Read every value below as a machine-learned estimate of what the stated method would give, not as a calculation or measurement. Some random noise has been added.

The short answer is that the ML-estimated HSE06 neutral-state binding energy for a complex of the Mo vacancy and Au at a site normally held by Mo at nearest-neighbour separation in MoS2 (P63/mmc) is 1.12 eV.
ML-estimated HSE06 binding energy (drop in energy from two distant neutral defects to one neutral pair) for monolayer WSe2 containing one Pd atom adsorbed on the sheet and a single Mo adatom as nearest neighbours: about 2.69 eV.
Density functional theory with ML-estimated HSE06 puts the neutral-pair binding energy for a single Cu interstitial and an interstitial C atom side by side in bulk hexagonal BN at 4.08 eV.
In ML-estimated HSE06, the neutral-pair binding energy associated with a vacant La site and an extra H atom between lattice sites on neighbouring sites in LaAlO3 is 4.9 eV.
As for a defect pair in rutile GeO2 with the S_i defect next to a single Li atom replacing Ge, the complex binding energy (sum of the two neutral formation energies minus that of the neutral pair) with ML-estimated HSE06 comes out at about 6.58 eV.
In this work, the binding energy (cost of moving the two defects far apart, all species neutral) for Br occupying one As site next to Co occupying one Ga site in In0.5Ga0.5As, with In and Ga in alternate (001) planes (the real alloy is mostly random) at the ML-estimated HSE06 level is 0.3 eV.
For a single Ru interstitial adjacent to Si substituting for Zn in ZnSe (remark: all defects neutral), the pairwise binding energy expected from ML-estimated HSE06 is 1.0 eV.
For the first-neighbour pair formed by vanadium at an interstitial site and the Fe_i defect in BN (F-43m) (remark: all defects neutral), the ML-estimated HSE06 binding energy is 3.0 eV.
